Machine-learning estimates, not calculations

[ML-estimated r2SCAN meta-GGA] SiC (F-43m), Ti migration by the interstitial mechanism, 3C, charge +3: migration barrier = 2.82 eV